Machine-learning estimates, not calculations

| Formula | Space group | Case | Theory | Remark | Result |
|---|---|---|---|---|---|
| SiC | P63mc | Mo_C–V_C pair in the -1 charge state, 4H | ML-r2SCAN | - | kinetic barrier to long-range diffusion 4.22 eV |
| bixbyite In2O3 | - | Ta on In's site next to Zr on In's site | estimated HSE06 | - | pair binding energy (Ta_In(+2) + Zr_In(+1) → Ta_In–Zr_In(+3)) -0.57 eV |
| GaP | F-43m | mobile interstitial Sn in the +1 charge state, zinc-blende | ML-predicted r2SCAN | - | migration barrier 1.11 eV |
| diamond-cubic Ge | Fd-3m | Cl on the Ge sublattice paired with a single C interstitial at nearest-neighbour distance | estimated HSE06 | shallow levels aren't counted | transition level above valence band (+1/0) 0.62 eV |
| bixbyite Sc2O3 | - | -1 state of vacancy-mediated As_O (V_O partner) | estimated r2SCAN | - | migration barrier 3.17 eV |
| m-HfO2 | - | Li on Hf's site next to a vacancy of O | ML-predicted HSE06 | shallow levels aren't counted | E(-1/-2) − E_VBM 4.77 eV |
| Si2N2O | Cmc21 | one O atom in place of a host N atom with one Li atom in place of a host Si atom as its nearest neighbour | surrogate HSE06 | - | charge-conserving binding energy for Li_Si(0) + O_N(+1) → Li_Si–O_N(+1) 1.76 eV |
| θ-Al2O3 | - | nearest-neighbor pair of a vacancy on the oxygen site and a P_Al substitution | estimated HSE06 | - | binding energy evaluated at the conduction band's bottom 1.88 eV |
| β-Si3N4 | - | nearest-neighbor pair of substitutional Y on the Si sublattice and substitutional Fe on the Si sublattice | ML-predicted HSE06 | shallow levels aren't counted | ε(-2/-3) − E_V 4.51 eV |
| c-Si | - | interstitial Mn beside Zn substituting for Si | ML-HSE06 | - | binding energy (positive if they attract) (Zn_Si(-1) + Mn_i(+1) → Zn_Si–Mn_i(0)) 2.01 eV |
| monoclinic ZrO2 | P21/c | B_Zr-O_i pair | surrogate HSE06 | shallow levels aren't counted | ε(0/-1) − E_V 1.66 eV |
| SiGe, ordered as zinc blende (the real alloy is random) | - | Mn on Ge's site next to interstitial Na | surrogate HSE06 | - | binding energy (positive if they attract) (Mn_Ge(0) + Na_i(+1) → Mn_Ge–Na_i(+1)) 0.35 eV |
| zinc-blende CdTe | - | missing Cd atom beside O at a Te site | ML-HSE06 | - | equilibrium binding energy at the conduction band's bottom 0.32 eV |
| β-Ga2O3 | - | Ca on Ga's site next to interstitial Co | surrogate HSE06 | - | binding energy of the complex formed via Ca_Ga(0) + Co_i(+2) → Ca_Ga–Co_i(+2) 0.56 eV |
| wurtzite AlN | - | single Na atom replacing Al adjacent to a single B atom replacing Al | ML-HSE06 | - | charge-conserving binding energy for B_Al(0) + Na_Al(-1) → B_Al–Na_Al(-1) 0.82 eV |
| wurtzite GaN | P63mc | Be substituting for Ga directly beside Ti on the Ga sublattice | ML-predicted HSE06 | - | binding energy (positive if they attract) (Fermi level at the conduction band's bottom) 0.25 eV |
| HfZrO4 | Pc | complex of Y occupying one Zr site and an interstitial O atom at nearest-neighbour separation, an ordered alloy | surrogate HSE06 | - | binding energy (positive if they attract) (Y_Zr(-1) + O_i(0) → Y_Zr–O_i(-1)) 0.27 eV |
| anatase TiO2 | - | Si on O's site next to Y on Ti's site | estimated HSE06 | - | fixed-charge binding energy for Si_O(+2) + Y_Ti(-1) → Si_O–Y_Ti(+1) 0.43 eV |
| zinc-blende ZnS | - | Sn_Zn substitutional defect paired with Li at an interstitial site at nearest-neighbour distance | ML-HSE06 | - | binding energy in the neutral charge state 0.68 eV |
| zinc-blende ZnSe | - | Na on Zn's site next to interstitial Fe | surrogate HSE06 | - | fixed-charge binding energy (q = +1) 1.09 eV |
| bulk hexagonal BN | - | W occupying one B site as a nearest neighbour of Na on the B sublattice | ML-HSE06 | shallow levels aren't counted | transition level for +2/+1 relative to the VBM 1.33 eV |
| C | - | Mo_C–V_C complex [+2], diamond-cubic | ML-estimated r2SCAN | - | migration barrier 7.87 eV |
| fluorite CaF2 | - | +1 state of the N_F-V_F pair | estimated HSE06 | - | rate-limiting migration barrier 1.35 eV |
| rutile SnO2 | P42/mnm | Mo_Sn-Zn_Sn pair | ML-estimated HSE06 | - | binding energy of the neutral pair 4.71 eV |